Surrogate-model predictions

| Compound | Space group | System | Functional | Remark | Result |
|---|---|---|---|---|---|
| SiC | P63mc | Ti migration by the interstitial mechanism, 4H, charge 0 | ML-predicted r2SCAN | - | migration barrier 2.47 eV |
| zircon-type HfSiO4 | - | W on the Si site beside Mo on the Si site | estimated HSE06 | - | Fermi-level-dependent binding energy at the conduction band's bottom -1.1 eV |
| monoclinic HfO2 | P21/c | complex of substitutional selenium on the oxygen sublattice and interstitial lithium | ML-estimated HSE06 | - | energy lowering upon pairing, Se_O(0) + Li_i(-1) → Se_O–Li_i(-1) 0.49 eV |
| wurtzite AlN | - | complex of substitutional Be on the Al sublattice and a N atom at an interstitial site | ML-predicted HSE06 | shallow levels aren't counted | thermodynamic charge transition level (+2/+1) from the valence band 1 eV |
| HfZrO4 | Pc | La on Zr's site next to interstitial Fe, an ordered alloy | ML-predicted HSE06 | shallow levels aren't counted | energy of the +1/0 transition below the conduction band bottom 2.86 eV |
| SiGe, ordered as zinc blende (the real alloy is random) | - | Ga_Ge-H_i complex | ML-predicted HSE06 | shallow levels aren't counted | location of ε(0/-2) above the valence band edge 1.04 eV |
| beta-Si3N4 | P63/m | Hf_Si-V_N pair | ML-estimated HSE06 | - | E_B (neutral) 1.78 eV |
| crystalline InGaZnO4, with Ga and Zn ordered in rows | - | Al_In-Be_Ga complex | estimated HSE06 | - | defect-pair binding energy for Al_In(0) + Be_Ga(-1) → Al_In–Be_Ga(-1) -0.02 eV |
| zinc-blende BAs | - | Mg occupying one B site paired with one O atom in place of a host As atom at nearest-neighbour distance | surrogate HSE06 | - | binding energy of the complex formed via Mg_B(-1) + O_As(-1) → Mg_B–O_As(-2) 1.49 eV |
| rhombohedral LaAlO3 | R-3c | complex of a Mo_La substitution and zinc replacing a lanthanum atom | ML-predicted HSE06 | - | reaction energy gain for Mo_La(+3) + Zn_La(+1) → Mo_La–Zn_La(+4) 0.19 eV |
| bulk hexagonal BN | - | mobile interstitial Cr, q = +3 | ML-HSE06 | - | migration barrier 0.92 eV |
| bixbyite Sc2O3 | - | nearest-neighbour configuration of one Ti atom in place of a host Sc atom and a single Mn atom replacing Sc | ML-estimated HSE06 | - | fixed-charge binding energy for Mn_Sc(-1) + Ti_Sc(+1) → Mn_Sc–Ti_Sc(0) 0.44 eV |